# Predictions of a model fitted to DFT for real and hypothetical materials

Q: What does ML-r2SCAN give for tetragonal Zr2NiMoAl2Ga2 (space group P-4m2)?
A: The reflectivity (633 nm) is 49 %.

Task: estimate the ML-r2SCAN result for Ca16La2CuSn5 (space group I4mm).
Answer: reflectivity (633 nm) 52 %

Task: estimate the ML-r2SCAN result for tetragonal ScHfCo2 (space group P4/mmm).
Answer: reflectivity (633 nm) 43 %

Task: estimate the ML-r2SCAN result for LaPSi (space group I41md).
Answer: reflectivity (633 nm) 43 %

Q: What does ML-r2SCAN give for monoclinic Sr2PdCu2 (space group C2/m)?
A: The reflectivity (633 nm) is 49 %.

Q: What does ML-r2SCAN give for orthorhombic Sr2Ni5Au5 (space group Pmmm)?
A: The reflectivity (633 nm) is 58 %.

Q: What does ML-r2SCAN give for cubic Au6InGa (space group Pm-3)?
A: The reflectivity (633 nm) is 71 %.

Q: What does ML-r2SCAN give for GaFeRh (space group P4/nmm)?
A: The reflectivity (633 nm) is 55 %.

Q: What does ML-r2SCAN give for orthorhombic La6InS4 (space group Cmcm)?
A: The reflectivity (633 nm) is 50 %.

Q: What does ML-r2SCAN+rVV10 give for orthorhombic Sr2Fe2Sn (space group Immm)?
A: The reflectivity (633 nm) is 49 %.

Q: What does ML-r2SCAN give for orthorhombic Ca3Ga2Sn2 (space group Immm)?
A: The reflectivity (633 nm) is 45 %.

Task: estimate the ML-r2SCAN result for Sr3Ag4Mg2 (space group C2/m).
Answer: reflectivity (633 nm) 72 %

Task: estimate the ML-r2SCAN result for hexagonal CoTe2Ge (space group P63/mmc).
Answer: reflectivity (633 nm) 50 %

Task: estimate the ML-r2SCAN result for orthorhombic Nb5Zn6 (space group Immm).
Answer: reflectivity (633 nm) 56 %

Task: estimate the ML-r2SCAN result for tetragonal YCo2GeP (space group I4mm).
Answer: reflectivity (633 nm) 43 %

Task: estimate the ML-r2SCAN result for BaSrZr3ZnGe4 (space group Pm).
Answer: reflectivity (633 nm) 45 %

Q: What does ML-r2SCAN give for tetragonal MgNi4P4 (space group P42/n)?
A: The reflectivity (633 nm) is 51 %.

Q: What does ML-r2SCAN give for monoclinic BaSr6Ir (space group C2/c)?
A: The reflectivity (633 nm) is 56 %.

Task: estimate the ML-r2SCAN result for monoclinic Y4MnCoW2C6 (space group C2/m).
Answer: reflectivity (633 nm) 46 %

Task: estimate the ML-r2SCAN result for cubic HfPdAgGa (space group F-43m).
Answer: reflectivity (633 nm) 55 %

Task: estimate the ML-r2SCAN result for monoclinic Mg16Cu4Ge2IrPd5 (space group C2/m).
Answer: reflectivity (633 nm) 67 %

Task: estimate the ML-r2SCAN result for Fe3ZnN (space group Pm-3m).
Answer: reflectivity (633 nm) 47 %

Q: What does ML-r2SCAN give for tetragonal Zr3Zn2 (space group I4/mmm)?
A: The reflectivity (633 nm) is 55 %.

Q: What does ML-r2SCAN give for SrRhGa2Al (space group I-4m2)?
A: The reflectivity (633 nm) is 54 %.

Q: What does ML-r2SCAN give for tetragonal Ta5Sn2Si (space group I4/mcm)?
A: The reflectivity (633 nm) is 54 %.

Task: estimate the ML-r2SCAN result for tetragonal Ba2PdAu3Ag4 (space group P-4m2).
Answer: reflectivity (633 nm) 56 %

Task: estimate the ML-r2SCAN result for tetragonal Y13Hf8VCo2 (space group I4/mmm).
Answer: reflectivity (633 nm) 53 %

Q: What does ML-r2SCAN give for rhombohedral Ba2CoCuGa6 (space group R-3m)?
A: The reflectivity (633 nm) is 57 %.

Q: What does ML-r2SCAN give for tetragonal Ba4Ru3Zn (space group P4/mmm)?
A: The reflectivity (633 nm) is 50 %.

Task: estimate the ML-r2SCAN result for tetragonal Cu14MnGa (space group P4/mmm).
Answer: reflectivity (633 nm) 72 %

Task: estimate the ML-r2SCAN result for monoclinic Cr4W3 (space group Cm).
Answer: reflectivity (633 nm) 58 %

Q: What does ML-r2SCAN give for Sr2CuSn3 (space group Pmm2)?
A: The reflectivity (633 nm) is 49 %.